Neural-network predictions for known or invented materials (not first-principles results)

Crystal, Method, Remark, Ideal work of separation [J m-2]
Zr(0001) on SrO(001) (rock salt structure), ML-r²SCAN+rVV10, this method failed a lab check, 1.27